Approximate values: calculated results with some random noise added.

We consider the Si0.59375Ge0.28125Sn0.125/Ge heterojunction grown on Si0.25Ge0.75(001), for which the approximate HSE06 + spin-orbit coupling hole barrier from the first layer into the second is about -0.20 eV.
Using approximate r2SCAN (Ansatz, on a learned potential's structure, grain ang: 15, mesh ang: 32, relaxed ang: 10), we find that the segregation energy per defect for a (11-23) grain boundary in ruthenium with sulfur occupying interstitial position 2 is about -2.27 eV.
Applied to a nearest-neighbor F_{O}–F_{O} pair in HfZrO4 (HZO) (Pc, #7, chemically ordered alloy), approximate PBE0 gives the binding energy (positive if they attract) (F_O(-1) + F_O(-1) → F_O–F_O(-2)) as 0.86 eV.
Evaluating the conduction band offset (Ge less Si) for the Ge/Si(001) interface with approximate HSE gives 0.31 eV.
Density functional theory with approximate HSE06 (Ansatz, on a learned potential's structure, coarse mesh) puts the segregation energy per defect for the O-doped Rh Σ7(123) grain boundary (interstitial site 2) at about -0.36 eV.
If approximate r²SCAN is used for a Fe3Mo/ZrO2 stack (remark: a learned potential made the glass), the resulting unrelaxed work of separation is about 2.49 J/m².
Approximate HSE puts the transition level below conduction band (+2/+1) for C on Al's site next to Ca on Al's site in alpha-Al2O3 (R-3c) (remark: the host may rearrange around C_Al–Ca_Al(+2)) at about 7.7 eV.
Modelling a Pmmn CuTe(001)/P-6m2 LiPd(10-11) junction with approximate r2SCAN+rVV10, one finds that the work of separation is about 0.86 J/m².
